crystal & symmetry & theory & estimated a_V (lowest direct gap) [eV] \\
\hline
YbGd2O4Cl & P4/mmm & ML-DFT (r2SCAN) & -0.8 \\